Estimates, from a fitted model

Columns: ML-estimated refractive index; ML-estimated formation energy [eV/atom]
GaKO8Si3 feldspar [P-1, no. 2] = 1.5, -2.9
RbHgCl3 = 1.8, -1.4
LiDy0.995Ho0.005F4 = 1.5, -4.0
Cs2Sn0.97In0.04I5.96 = 2.1, -1.1
MnLaS2Br = 2.4, -1.9
Sn2P2O9 = 1.7, -2.3
Si2.95Ge0.05N3.71O0.22 = 2.0, -1.3
Rb2Ba2Se3O12 [P213] = 1.6, -1.8
Sn0.99Ge0.01F2 = 1.8, -2.3
Tl4PbO3 = 2.9, -0.73
CaV2ZnAg2O8 = 2.1, -2.0
Tl3Nb5O14 [P31m, no. 157] = 2.4, -2.4
O4RbTiTl = 1.9, -2.1
LiTmSe2 = 2.5, -1.9
Mg0.035Zr0.035Al0.837Ga0.093N = 2.2, -1.5
Rb2MoSI2O12 = 1.9, -1.4
K2Co2S3O12 = 1.6, -1.8
Na4PdO6 = 1.9, -1.2
Cs2CuTe2O14H12 = 1.6, -1.2
K2SrSO4 [P213, no. 198] = 1.6, -2.3
Rb3TiMnF9 = 1.5, -3.3
BiFe2O2(PO4) = 2.0, -1.9
La2S2O9 = 1.7, -2.7
LiSm0.98Ho0.02F4 = 1.5, -4.0
CaGeCl6 = 1.7, -1.7
SrCrH2O2F3 [P-1, no. 2] = 1.6, -2.6
hydrogen selenide = 1.8, -0.06
BrLiO3 = 1.7, -0.74
CeSb5BrO11 = 2.1, -1.9
(NH4)2PtBr6 = 2.0, -0.47
LaScS3 = 2.7, -2.4
Be3V2Ge6O18 = 1.8, -2.3